Sc on Hg's site in Mg3HgTe4 in P-43m (in the growth that favours it most) was studied in ML-r2SCAN+rVV10 with HSE06 band edges (remark: further charges may be stable), where its defect formation energy E^f for a mid-gap Fermi level equals 0.78 eV.
An Al dopant on a Ga site in tetragonal Ga₂SbAs in P4̄m2, No. 115 (defect formation energy minimized over growth conditions) was studied in ML-r2SCAN+rVV10 with HSE06 band edges (remark: further charges may be stable), where its defect formation energy E^f for a mid-gap Fermi level equals 0.06 eV.
Within an ML model of the study of a defect (r2SCAN, against HSE06's band edges, with one trapped carrier's self-interaction removed), a Rh dopant on a Si site in trigonal Si₃N₄ in P31c, No. 159 (remark: further charges may be stable) is found to have a ΔH_f of the defect at E_F = E_VBM + E_g/2 in its most favorable growth limit of 4.39 eV.
A F dopant on a S site in tetragonal Mg₄CdS₅ in I4̄m2, No. 119 (defect formation energy minimized over growth conditions) was studied in ML-r2SCAN with HSE06 band edges (remark: further charges may be stable), where its defect formation energy E^f for a mid-gap Fermi level equals 1.07 eV.
A Br dopant on a Se site in rhombohedral Ga₇Se₁₀ in R32, No. 155 (defect formation energy minimized over growth conditions) was studied in ML-r2SCAN+rVV10 with HSE06 band edges (remark: further charges may be stable), where its defect formation energy E^f for a mid-gap Fermi level equals 0.74 eV.
Within ML-r2SCAN with HSE06 band edges, a Zn dopant on a La site in orthorhombic La₂SnS₅ in Pbam, No. 55 (defect formation energy minimized over growth conditions) (remark: further charges may be stable) is found to have a defect formation energy E^f for a mid-gap Fermi level of 1.67 eV.
P on Os's site in ThOsH6 in R-3m (in the growth that favours it most) was studied in ML-r2SCAN with HSE06 band edges (remark: further charges may be stable), where its defect formation energy E^f for a mid-gap Fermi level equals 1.66 eV.
S on P's site in B22P3S4 in R-3m (in the growth that favours it most) was studied in ML-r2SCAN+rVV10 with HSE06 band edges (remark: further charges may be stable), where its defect formation energy E^f for a mid-gap Fermi level equals 0.75 eV.